| formula | space group | theory | estimated band gap [eV] |
|---|---|---|---|
| Co6RuIr | No. 44 | ML-DFT-HSE06 | 0.0 |
| Lu6In5SbO18 | No. 8 | ML-DFT-HSE06 | 2.2 |
| Ba2GeSeP | No. 59 | ML-DFT-HSE06 | 0.0 |
| Cs8K4YIn3F24 | No. 9 | ML-DFT-HSE06 | 7.2 |
| Sr3Ta2S8 | No. 7 | ML-DFT-HSE06 | 1.7 |
| GaSi3BOs3 | No. 62 | ML-DFT-HSE06 | 1.0 |
| cobalt(III) phosphate | No. 63 | ML-DFT-HSE06 | 2.5 |
| FeLa3(AsO4)6 | Pmmm | ML-DFT-HSE06 | 2.2 |
| KNaTi2Mn2Te6 | Pm | ML-DFT-HSE06 | 0.7 |
| NaLiBe3O4 | No. 12 | ML-DD-RSH-CAM with spin-orbit coupling | 9.5 |
| SnP4O12 | No. 60 | ML-DFT-HSE06 | 5.9 |
| Li3Mg2NbO6 | Fddd | ML-DFT-HSE06 | 5.4 |
| Al2GeS | No. 5 | ML-evGW0 | 2.1 |
| Ga2SiGe4BN9 | No. 61 | ML-DFT-HSE06 | 3.4 |
| Mg24Ge8Te7Se | P1 | ML-DFT-HSE06 | 1.2 |
| CdAu2O4 | No. 227 | ML-DD-RSH-CAM with spin-orbit coupling | 3.2 |
| La5YHf2Te3O10 | No. 141 | an ML model of an optimally tuned hybrid with spin-orbit coupling | 2.7 |
| H38C26BrN3O8 | Pccm | ML-DFT-HSE06 | 3.7 |
| K2BaSnTe4 | I-42m | ML-HSE06+D3 | 1.5 |
| KRbNaH6Rh | No. 2 | ML-HSEsol | 4.2 |
| CsEuSiS4 | No. 19 | ML-DFT-HSE06 | 1.2 |
| BaLaCuSe3 | Pnma | ML-DFT-HSE06 | 1.9 |
| MgBeZrO4 | No. 62 | ML-DFT-HSE06 | 5.8 |
| Ge15H6MnNO3 | No. 2 | ML-DFT-HSE06 | 0.8 |